Neural-network predictions for materials that may not exist (not first-principles results).

tetragonal Ti<sub>3</sub>ZnGa<sub>2</sub> [P4/mmm]
functional: ML-GGA-PBEsol
predicted energy gap: 0.00 eV

monoclinic LaGeCl [C2/m]
functional: ML-r²SCAN+D4
predicted energy gap: 0.00 eV